Properties predicted by machine learning for known or invented materials.

- Dy2 In1 Mg2 S8 Y1 [No. 74]: ML-r2SCAN meta-GGA (remark: without LO-TO splitting) top optical phonon 356 cm-1
- HgMg3O4 [Pmn21]: ML-r2SCAN meta-GGA (remark: without LO-TO splitting) top optical phonon 584 cm-1
- B8 Mo1 W1 Y2 [No. 26]: ML-r2SCAN meta-GGA (remark: without LO-TO splitting) top optical phonon 893 cm-1
- As2 Mg5 O10 [No. 2]: ML-r²SCAN+U (remark: without LO-TO splitting) top optical phonon 917 cm-1
- Li1 Lu1 S3 Sr1 [No. 12]: ML-r2SCAN meta-GGA (remark: without LO-TO splitting) top optical phonon 353 cm-1
- Ac1 Ga1 N2 [No. 122]: ML-r²SCANh (remark: without LO-TO splitting) top optical phonon 650 cm-1
- Ni2MnSnO4 [Pc]: ML-r2SCAN meta-GGA (remark: without LO-TO splitting) top optical phonon 592 cm-1
- Ba2 Ge1 O9 P2 [No. 9]: ML-r2SCAN meta-GGA (remark: without LO-TO splitting) top optical phonon 1143 cm-1
- BiInS3 [Pnma]: ML-r2SCAN meta-GGA (remark: without LO-TO splitting) top optical phonon 312 cm-1
- Cd1 Mg2 Se2 Te1 [No. 36]: ML-r²SCAN+rVV10 (remark: without LO-TO splitting) top optical phonon 290 cm-1
- Bi4 O12 Sn3 [No. 1]: ML-r2SCAN meta-GGA (remark: without LO-TO splitting) top optical phonon 707 cm-1
- CaYBGeO6 [Pc]: ML-HSE06 hybrid DFT (remark: without LO-TO splitting) top optical phonon 1016 cm-1
- C2 Ti1 V2 [No. 71]: ML-r2SCAN meta-GGA (remark: without LO-TO splitting) top optical phonon 726 cm-1
- Ca2 Mg1 O3 [No. 71]: ML-r2SCAN meta-GGA (remark: without LO-TO splitting) top optical phonon 491 cm-1
- CuZnMo2O8 [P-3]: ML-r²SCAN+D4 (remark: without LO-TO splitting) top optical phonon 967 cm-1
- langasite-type La3Ga5ZrO14: ML-r2SCAN meta-GGA (remark: without LO-TO splitting) top optical phonon 767 cm-1
- Ho2Cd2HgTe6 [P21/m]: ML-r²SCAN+rVV10 (remark: without LO-TO splitting) top optical phonon 175 cm-1
- Hf1 O56 Y16 Zr15 [No. 166]: ML-r2SCAN meta-GGA (remark: without LO-TO splitting) top optical phonon 762 cm-1
- Cu1 O3 Ta1 [No. 12]: ML-r²SCANh (remark: without LO-TO splitting) top optical phonon 948 cm-1
- indium tellurate [No. 58]: ML-r2SCAN meta-GGA (remark: without LO-TO splitting) top optical phonon 760 cm-1
- F4 Na1 V1 [No. 14]: ML-r²SCAN+U (remark: without LO-TO splitting) top optical phonon 613 cm-1
- Cd4 Se5 Zn1 [No. 160]: ML-r²SCAN+rVV10 (remark: without LO-TO splitting) top optical phonon 220 cm-1
- In6 O21 Sr1 Te3 [No. 20]: ML-r2SCAN meta-GGA (remark: without LO-TO splitting) top optical phonon 823 cm-1
- MgCuTi2O6 [R3]: ML-r²SCAN+U (remark: without LO-TO splitting) top optical phonon 716 cm-1
- Be3 N10 Si5 Zn2 [No. 143]: ML-r2SCAN meta-GGA (remark: without LO-TO splitting) top optical phonon 1010 cm-1
- MgSi3O6 [Cmmm]: ML-r2SCAN meta-GGA (remark: without LO-TO splitting) top optical phonon 1109 cm-1
- Ag1 F6 Na1 Si1 [No. 19]: ML-r2SCAN meta-GGA (remark: without LO-TO splitting) top optical phonon 771 cm-1
- Cs3 F14 In1 Ta2 [No. 11]: ML-r2SCAN meta-GGA (remark: without LO-TO splitting) top optical phonon 666 cm-1
- Au3 Cu1 I18 Tl2 Zn3 [No. 1]: ML-r2SCAN meta-GGA (remark: without LO-TO splitting) top optical phonon 224 cm-1
- K4 O4 Pb1 [No. 164]: ML-r2SCAN meta-GGA (remark: without LO-TO splitting) top optical phonon 570 cm-1
- O8 Pt2 S1 Se1 [No. 9]: ML-r2SCAN meta-GGA (remark: without LO-TO splitting) top optical phonon 1113 cm-1
- As6 Be2 F10 O18 Sn3 [No. 147]: ML-r²SCAN+rVV10 (remark: without LO-TO splitting) top optical phonon 1021 cm-1